Estimated by a model fitted to DFT

CoSi2 (111) (fluorite structure)/Pd (111) interface
functional: surrogate r2SCAN+rVV10
remark: this method has passed no lab check, and failed one on pairs that react
work of separation: 4.3 J/m²